Estimates, from a fitted model

For each compound: ML-estimated lattice constant a [Å]; ML-estimated thermal conductivity λ [W/(m K)]; ML-estimated Debye characteristic temperature [K]
BaPrSbO (P4/nmm) = 4.679 1.65 217
Sr2.25Ba0.75EuGaO6 (R-3c) = 8.32 2.23 359
Nb0.82Ti0.18S2 (R3m) = 4.072 3.63 327
La3ZrBi0.15Sb4.85 (P63/mcm) = 9.73 8.4 231
Y2Al4CoGe2 (I4/mmm) = 4.140 20.4 375
Mn4Te2O (Fd-3m) = 7.45 1.70 228
SrC3SiN4 (I41/a) = 9.36 3.18 315
ScCo2TaO6 (R3) = 5.287 3.76 491
K2TiAg2S4 (P42/mcm) = 6.003 0.87 221
CsGaSn2S6 (R-3m) = 7.58 0.98 209
GaCr3Te2 (P63/mmc) = 5.509 2.65 257
cesium selenide (Cs2Se) (Fm-3m) = 8.00 0.83 110
Eu4PtCd (F-43m) = 11.29 0.86 145
YFe0.87Mn1.13Si2 (I4/mmm) = 4.047 9.6 448
CrCo2Bi (Fm-3m) = 5.873 16.8 261
ZrFeP (P-62m) = 5.935 8.2 456